{"compound": "Ag-Au-In compound Ag7Au11In2", "space_group": "R-3m, #166", "method": "ML-r2SCAN", "estimated bandgap [eV]": 0.0}
{"compound": "P63/mmc BN (0001)/F-43m TmNiSb (100) interface", "method": "ML-r2SCAN+rVV10 with HSE06 band edges", "remark": "4f levels left out", "valence band offset ΔEv (positive if lower in TmNiSb) [eV]": -3.9}
{"compound": "amorphous Al0.5Ta0.32Si0.18O1.91", "method": "ML-r2SCAN", "remark": "a learned potential made the glass", "estimated E_gap (incl. tail states) [eV]": 3.8}
{"compound": "BaCa2Cu6F18", "space_group": "P-31m", "method": "ML-r2SCAN", "optical dielectric constant calculated with r2SCAN": 2.6}
{"compound": "Li3DyTe3", "space_group": "P21", "method": "ML-r2SCAN", "static dielectric constant ε0": 13}
{"compound": "Ge/Ge0.53125Si0.46875 heterojunction on GaAs(001)", "method": "ML-HSE06 + SOC", "remark": "this method failed a lab check", "conduction band offset ΔEc (positive if lower in Ge) [eV]": -0.2}
{"compound": "Gd5C3N", "space_group": "P63mc, #186", "method": "ML-r2SCAN", "average linear thermal expansion coefficient at 300 K [×10⁻⁶ K⁻¹]": 9}
{"compound": "Co4RhGa8", "space_group": "P4/mmm", "method": "ML-r2SCAN", "G-modulus [GPa]": 70}
{"compound": "Ag", "space_group": "Fm-3m", "system": "dilute Cr solute", "method": "ML-r2SCAN", "dissolution energy from the elemental solute [eV]": 0.7}
{"compound": "P4/nmm LaCuOSe (101)/Fd-3m Si (100) interface, fit 2", "method": "ML-r2SCAN+rVV10 with HSE06 band edges", "valence band offset ΔEv (positive if lower in Si) [eV]": -0.5}
{"compound": "Hg3TeSe2", "space_group": "C2, #5", "method": "ML-r2SCANh", "remark": "without LO-TO splitting", "highest Γ-point phonon frequency [cm^-1]": 204}
{"compound": "Sc (0001)/ZrSi (210)", "method": "ML-r2SCAN+rVV10", "remark": "this method failed a lab check", "separation work [J m⁻²]": 3.0}
{"compound": "Zr3BrCl7", "space_group": "P3m1", "method": "ML-r2SCAN+rVV10", "electron effective mass m* [m_0]": 4}
{"compound": "Cs4NiP2S8", "space_group": "P-1", "system": "at 300 K", "method": "ML-r2SCAN+rVV10", "lattice thermal conductivity without isotope scattering [W/(m·K)]": 0.6}
{"compound": "BaB2Se4", "space_group": "Cc, #9", "system": "V_Se", "method": "ML-r2SCAN+rVV10 with HSE06 band edges", "remark": "further charges may be stable", "(+1/0) donor level above the valence band [eV]": 1.6}
{"compound": "amorphous Ge21Sn19Se60", "method": "ML-r2SCAN+rVV10", "remark": "a learned potential made the glass", "Young's modulus of elasticity [GPa]": 21}
{"compound": "Ti5Ge3N", "space_group": "P63/mcm, #193", "method": "ML-r2SCAN", "room-temperature resistivity [μΩ-cm]": 63}
{"compound": "strontium indium arsenide (Sr3In2As4)", "space_group": "C2/c, #15", "system": "V_As, in the growth that favours it most", "method": "ML-r2SCAN with HSE06 band edges", "remark": "further charges may be stable", "defect formation energy E^f for a mid-gap Fermi level [eV]": 1.5}
{"compound": "single-layer SnSe on a Pt (100) electrode", "method": "ML-r2SCAN+rVV10 with HSE06 band edges", "remark": "this method failed a lab check", "n-type Schottky barrier [eV]": 0.7}
{"compound": "ZnHg2Pb2SeS4", "space_group": "P3, #143", "method": "ML-r2SCAN+rVV10", "static dielectric constant ε0": 30}
{"compound": "indium tantalum selenide (InTaSe3)", "space_group": "Pnma, #62", "system": "neutral V_Ta, Ta-rich", "method": "ML-r2SCAN", "E_form [eV]": 3.3}
{"compound": "amorphous Si64Sr28Ta8 oxide", "method": "ML-HSE06", "remark": "a learned potential made the glass", "estimated E_gap (incl. tail states) [eV]": 5.3}
{"compound": "barium iridium antimonide (BaIrSb)", "space_group": "P63/mmc, #194", "system": "(20-23) slab", "method": "ML-r2SCAN", "work function Φ [eV]": 3.1}
{"compound": "strontium iron niobium oxide (Sr3FeNb2O9)", "space_group": "C2/m, #12", "method": "ML-HSE06", "high-frequency dielectric constant": 4.7}
{"compound": "(001) LiY(SeO4)2 surface", "space_group": "C2/m, #12", "method": "ML-r2SCAN", "E_vac − E_VBM [eV]": 7.4}
{"compound": "film of PtTe2 on ZnO (0001)", "method": "ML-r2SCAN with HSE06 band edges", "remark": "this method failed a lab check", "n-type Schottky barrier [eV]": -0.5}
{"compound": "amorphous B94Ti6 oxide", "method": "ML-r2SCAN+rVV10", "remark": "a learned potential made the glass", "dens. [g/cm^3]": 2.0}
{"compound": "KIrTeO6", "space_group": "P-31c, #163", "system": "at 300 K", "method": "ML-r2SCAN", "lattice thermal conductivity without isotope scattering [W/(m·K)]": 5}
{"compound": "R-3m SrNiF6 (11-20)/Pnma HfSi (110)", "method": "ML-r2SCAN+rVV10", "remark": "this method failed a lab check", "ideal work of separation (W_sep) [J m⁻²]": 3.8}
{"compound": "tantalum cobalt nickel sulfide (Ta4Co3Ni6S4)", "space_group": "I4mm, #107", "method": "ML-r2SCAN", "bare plasma frequency ωpl [eV]": 2.0}
{"compound": "Tl2Ba2MnO6", "space_group": "Cmce", "method": "ML-r2SCAN+U", "estimated bandgap [eV]": 0.2}
{"compound": "Pt(111) on CaO(001) (rock salt structure)", "method": "ML-r2SCAN+rVV10 with HSE06 band edges", "n-type Schottky barrier [eV]": 3.4}